Learned estimates of DFT results for known or invented materials.

ML-r²SCAN+rVV10 predicts that orthorhombic ScSi(111) on top of orthorhombic Y₃Ge₅(010) (remark: this method failed a lab check) has an interface separation energy of 1.75 J/m^2. ML-r²SCAN+rVV10 predicts that face-centered cubic Au(100) on top of rhombohedral BaTiF₆(112̄0) (remark: this method failed a lab check) has an interface separation energy of 0.32 J/m^2. ML-r²SCAN+rVV10 predicts that cubic TaC(100) on top of orthorhombic NiSi(111), lattice match 2 (remark: this method failed a lab check) has an interface separation energy of 2.61 J/m^2. ML-r²SCAN+rVV10 gives tetragonal VNi₃(101) on top of zinc-blende BN(100) (remark: this method failed a lab check) an interface separation energy of 4.61 J/m^2.